Surrogate-model predictions

monoclinic ZrO2 (P21/c), complex of La replacing a Zr atom and a Co interstitial / ML-estimated HSE06 (remark: shallow levels aren't counted) / +1/0 charge-state transition energy above the VBM: 2.85 eV
α-quartz SiO2, 1NN complex of Ga at a site normally held by O with one Na atom in place of a host Si atom / ML-estimated HSE06 (remark: shallow levels aren't counted) / CBM-referenced depth of ε(0/-1): 3.69 eV
wurtzite ZnO, nearest-neighbor pair of Ti substituting for Zn and Si on the Zn site / ML-estimated HSE06 (remark: shallow levels aren't counted) / energy of the +4/+3 transition below the conduction band bottom: 1.02 eV
bulk 2H-WSe2, interstitial Cr next to interstitial H / ML-estimated HSE06 / pair binding energy (Cr_i(+2) + H_i(+1) → Cr_i–H_i(+3)): -0.61 eV
rhombohedral LaAlO3 (R-3c), complex of Nb replacing an Al atom and substitutional S on the O sublattice / ML-predicted HSE06 / Fermi-level-dependent binding energy at the valence band's top: -1.61 eV
theta-Al2O3, As substituting for O and the O vacancy on neighbouring sites / ML-predicted HSE06 / defect-pair binding energy for As_O(+2) + v_O(+2) → As_O–v_O(+4): -1.04 eV
rutile SnO2, Sr at a Sn site beside substitutional I on the O sublattice / ML-HSE06 / binding energy for E_F pinned at mid-gap: 1.55 eV
orthorhombic NiSi, Te on the Si site paired with a Si vacancy / estimated r2SCAN / long-range migration barrier: 1.87 eV
C-type Y2O3, B at a site normally held by Y next to the Mg-on-Y substitution / surrogate HSE06 (remark: shallow levels aren't counted) / location of ε(0/-1) above the valence band edge: 1.37 eV
SiGe, ordered as zinc blende (the real alloy is random), Sc-on-Ge substitution paired with the N_Si substitutional defect at nearest-neighbour distance / surrogate HSE06 / fixed-charge binding energy (q = 0): 1.53 eV
HfZrO4 (Pc), substitutional Y on the Zr sublattice next to a Be_i interstitial, an ordered alloy / surrogate HSE06 / binding energy (positive if they attract) (Y_Zr(-1) + Be_i(+2) → Y_Zr–Be_i(+1)): 0.46 eV
β-Si3N4, C_i-O_i complex / ML-estimated HSE06 / binding energy (positive if they attract) (C_i(0) + O_i(-2) → C_i–O_i(-2)): 1.57 eV
hexagonal BN, B substituting for N with La substituting for B as its nearest neighbour / ML-estimated HSE06 (remark: shallow levels aren't counted) / (-1/-2) level measured from the valence band maximum: 4.67 eV
cubic GaP, Cd on the Ga sublattice immediately neighbouring a single B atom replacing Ga / ML-estimated HSE06 / energy gain upon B_Ga(0) + Cd_Ga(-1) → B_Ga–Cd_Ga(-1): 0.13 eV
wurtzite AlN (P63mc), In on the Al sublattice immediately neighbouring Mn on the Al sublattice / surrogate HSE06 (remark: shallow levels aren't counted) / ε(+2/+1) above the valence band maximum: 0.66 eV
beta-Ga2O3 (C2/m), O vacancy beside Sr substituting for Ga / surrogate HSE06 (remark: shallow levels aren't counted) / charge transition level (+1/-1) below the conduction band minimum: 0.81 eV